| Formula | Space group | System | Method | Remark | Result |
|---|---|---|---|---|---|
| Sr5Cr2N6 | C2/c | neutral N vacancy, N-rich | ML-r²SCAN | - | formation enthalpy 2.75 eV |
| Ru2CsSb2 | #139 | (001) slab | ML-BEEF-vdW, on RPBE's structures | - | adsorption energy ΔE_H calculated with the BEEF-vdW functional 0.11 eV |
| Ga4Pd2IrBa | #166 | - | ML-r²SCAN | - | bare plasma frequency ωpl 4.46 eV |
| TaRuSb(100) (F-43m)/Ca2ZrO4(001) (I4/mmm), coincidence cell 2 | - | - | ML-r2SCAN+rVV10 | this method failed a lab check | work per unit area to separate the interface into two free surfaces 1.44 J m-2 |
| Cmcm YSi(111) on P-6m2 GaSe(0001) | - | - | ML-r2SCAN+rVV10 with HSE06 band edges | this method failed a lab check | n-type SBH 0.21 eV |
| Sn2ZnCaN4 | #166 | (01-15) slab | ML-r2SCAN+rVV10 | - | ionisation energy 4.27 eV |
| KAg6TaO6 | R-3m | - | ML-r²SCAN | - | ε∞ 5.50 |
| Pt(111) on BaWO4(101) (scheelite structure) | - | - | ML-r2SCAN+rVV10 with HSE06 band edges | - | n-type SBH 3.67 eV |
| AlMn on a-HfO2 | - | - | ML-r²SCAN | a learned potential made the glass | unrelaxed work of separation 2.01 J m-2 |
| Al2CaC2 | #194 | - | ML-r²SCAN | - | compression modulus 131 GPa |
| non-crystalline tantalum aluminum silicon oxide (Al/(Ta+Al+Si) = 0.34, Si/(Ta+Al+Si) = 0.14) | - | - | ML-r²SCAN | a learned potential made the glass | predicted band gap including tail states 3.73 eV |
| Pt5LaSi3 | #63 | - | ML-r²SCAN | - | predicted Eg 0.00 eV |
| Mn2Ho2C3 | #12 | (31-1) slab | ML-r²SCAN | - | *NH3 adsorption energy ΔE from r2SCAN -1.14 eV |
| Ba4Ra2Ni3O9 | C2/c | (010) surface, from the bulk band edges | ML-HSE | - | ionisation energy 3.50 eV |
| CuCo6Cr | #123 | (100) slab | ML-r²SCAN | - | surface energy σ 2.36 J m-2 |
| a-Fe-Si-B (17 at.% Si and 10 at.% B, balance Fe) | - | - | ML-r²SCAN | a learned potential made the glass | formation energy per atom -0.05 eV atom⁻¹ |